A fitted model's guesses for materials that may not exist (not first-principles results).

C<sub>11</sub>H<sub>16</sub>BrClNOPt (P-1, No. 2) was studied in ML-r²SCAN+rVV10, where its energy difference between the first and second conduction bands equals 0.34 eV.

LiCrP2S7 (C2) was studied in ML-r²SCAN+rVV10, where its energy difference between the first and second conduction bands equals 0.12 eV.

Within ML-r2SCAN, AgPS2 (C2/m) is found to have an energy difference between the first and second conduction bands of 0.38 eV.

B<sub>15</sub>H<sub>13</sub>BrN<sub>4</sub>O (C2, No. 5) was studied in ML-r²SCAN+rVV10, where its energy difference between the first and second conduction bands equals 0.06 eV.

Within ML-r2SCAN, LiBa2IO6 (Pnnm) is found to have an energy difference between the first and second conduction bands of 0.59 eV.

Within ML-r2SCAN, CsBeVS<sub>3</sub> (Pnma, No. 62) is found to have an energy difference between the first and second conduction bands of 0.02 eV.

AgAuGa<sub>2</sub>O<sub>4</sub> (P-6m2, No. 187) was studied in ML-r2SCAN, where its energy difference between the first and second conduction bands equals 2.39 eV.

RbKS (P-42c, No. 112) was studied in ML-r²SCAN+rVV10, where its energy difference between the first and second conduction bands equals 1.21 eV.

SrYTmO<sub>5</sub> (C2/c, No. 15) was studied in ML-r2SCAN, where its energy difference between the first and second conduction bands equals 0.28 eV.

Rb<sub>2</sub>SiAg<sub>2</sub>Te<sub>4</sub> (C2/m, No. 12) was studied in ML-r²SCAN+rVV10, where its energy difference between the first and second conduction bands equals 1.17 eV.

Rb<sub>2</sub>Ca<sub>3</sub>Br<sub>8</sub> (C2/m, No. 12) was studied in ML-r²SCAN+rVV10, where its energy difference between the first and second conduction bands equals 0.63 eV.

Within ML-r2SCAN, Ca3Mg5Pt8O22F4 (Cc) is found to have an energy difference between the first and second conduction bands of 0.05 eV.

ScTe<sub>2</sub>O<sub>7</sub>F (P2/c, No. 13) was studied in ML-r2SCAN, where its energy difference between the first and second conduction bands equals 0.73 eV.

CaAl2Ge2Se2S (Pmc21) was studied in ML-r2SCAN, where its energy difference between the first and second conduction bands equals 0.11 eV.

C<sub>22</sub>H<sub>28</sub>I<sub>6</sub>O<sub>2</sub>Sn<sub>2</sub> (P-1, No. 2) was studied in ML-r²SCAN+rVV10, where its energy difference between the first and second conduction bands equals 0.39 eV.

BaZn2As2O8 (R-3) was studied in ML-r2SCAN, where its energy difference between the first and second conduction bands equals 2.11 eV.

Within ML-r2SCAN, Sr2ErNbO6 (C2/m) is found to have an energy difference between the first and second conduction bands of 0.18 eV.

GaB<sub>2</sub>H<sub>6</sub>N<sub>3</sub>O<sub>3</sub> (F-43m, No. 216) was studied in ML-r2SCAN, where its energy difference between the first and second conduction bands equals 1.55 eV.

K<sub>3</sub>Sb<sub>2</sub>Bi<sub>3</sub> (Cmcm, No. 63) was studied in ML-r²SCAN+rVV10, where its energy difference between the first and second conduction bands equals 0.12 eV.

Within ML-r2SCAN, copper cadmium germanium sulfide (Pmn2<sub>1</sub>, No. 31) is found to have an energy difference between the first and second conduction bands of 0.76 eV.

Within ML-r²SCAN+rVV10, K<sub>14</sub>CaCdHg<sub>14</sub>O<sub>23</sub> (I2<sub>1</sub>3, No. 199) is found to have an energy difference between the first and second conduction bands of 0.60 eV.

Within ML-r²SCAN+rVV10, C<sub>10</sub>H<sub>9</sub>ClO<sub>5</sub> (P-1, No. 2) is found to have an energy difference between the first and second conduction bands of 0.10 eV.

Within ML-r²SCAN+rVV10, C<sub>8</sub>H<sub>7</sub>NO<sub>4</sub>S (P-1, No. 2) is found to have an energy difference between the first and second conduction bands of 0.11 eV.

ZnSn<sub>3</sub>(P<sub>2</sub>O<sub>7</sub>)<sub>2</sub> (P2<sub>1</sub>/c, No. 14) was studied in ML-r2SCAN, where its energy difference between the first and second conduction bands equals 0.00 eV.

Within ML-r²SCAN+rVV10, Rb2AgBi (Cmcm) is found to have an energy difference between the first and second conduction bands of 0.35 eV.

NaK3Cr2O8 (P-3m1) was studied in ML-r2SCAN, where its energy difference between the first and second conduction bands equals 0.02 eV.

Within ML-r²SCAN+rVV10, RaMn<sub>2</sub>Sb<sub>2</sub> (P-3m1, No. 164) is found to have an energy difference between the first and second conduction bands of 1.31 eV.

Within ML-r2SCAN, Rb2InPuO6 (Fm-3m) is found to have an energy difference between the first and second conduction bands of 0.16 eV.

Within ML-r²SCAN+rVV10, RbNaAg2I4 (I222) is found to have an energy difference between the first and second conduction bands of 1.36 eV.

K10Rb2Na3As6O18F9 (P-3m1) was studied in ML-r2SCAN, where its energy difference between the first and second conduction bands equals 1.02 eV.

Within ML-r2SCAN, KSr<sub>4</sub>Sb<sub>3</sub>O<sub>12</sub> (P2<sub>1</sub>/c, No. 14) is found to have an energy difference between the first and second conduction bands of 0.70 eV.

Within ML-r²SCAN+rVV10, PdP<sub>6</sub>N<sub>2</sub>H<sub>18</sub>Cl<sub>2</sub> (C2/m, No. 12) is found to have an energy difference between the first and second conduction bands of 0.78 eV.